Surrogate-model predictions (not first-principles results):

* BaCaSiTe₄ in #13: ML-r2SCAN+rVV10 electron effective mass 0.57 electron masses
* Rb₄Ba₂Tb₂Mn₃Se₁₀ in #63: ML-r2SCAN+rVV10 electron effective mass 1.45 electron masses
* Ba₄SrLa₃Zn₃TaO₁₅ in #186: ML-r2SCAN electron effective mass 1.77 electron masses
* TeAlSeS in I212121: ML-r2SCAN electron effective mass 0.54 electron masses
* Ta₃V₅Sb₂O₁₅ in #1: ML-r2SCAN electron effective mass 4.5 electron masses
* AgVO(AsO₄) in #14: ML-r2SCAN+U electron effective mass 4.3 electron masses
* AcAuAsH in #1: ML-r2SCAN electron effective mass 0.28 electron masses
* Cs₃Ho(AsO₄)₂ in #164: ML-r2SCAN electron effective mass 0.45 electron masses
* DyHCl₂ in #194: ML-r2SCAN+rVV10 electron effective mass 1.55 electron masses
* LiCu2B3S6 in I-42d: ML-r2SCAN+rVV10 electron effective mass 0.55 electron masses
* Cu(N₂H₆)F₆·H₂O in #62: ML-r2SCAN+rVV10 electron effective mass 20.7 electron masses
* Cd2Ge2AsN3 in C2: ML-r2SCAN+rVV10 electron effective mass 0.104 electron masses
* MnSnO(ScO₄) in #2: ML-r2SCAN+U electron effective mass 2.8 electron masses
* CaRa₂Sn₂O₇ in #139: ML-r2SCAN electron effective mass 0.32 electron masses
* Mg4HIBrClF4 in R3m: ML-r2SCAN+rVV10 electron effective mass 0.51 electron masses
* UTe2Br2 in C2/m: ML-r2SCAN+rVV10 electron effective mass 2.47 electron masses
* Nd₂MgSnO₆ in #14: ML-r2SCAN electron effective mass 0.53 electron masses
* SrCaRu₂O₈ in #164: ML-r2SCAN+U electron effective mass 7.1 electron masses
* AlTa₃O₉ in #188: ML-r2SCAN electron effective mass 2.42 electron masses
* Ca₂In₄TeSeO₁₂ in #1: ML-r2SCAN electron effective mass 0.89 electron masses
* C₃H₉SF in #11: ML-r2SCAN+rVV10 electron effective mass 1.53 electron masses
* ZnSnMoO₆ in #38: ML-r2SCAN electron effective mass 0.88 electron masses
* LaZr₂As₃O₁₂ in #11: ML-r2SCAN electron effective mass 3.9 electron masses
* Sc₂CrMo₂O₁₂ in #42: ML-r2SCAN+rVV10 electron effective mass 2.9 electron masses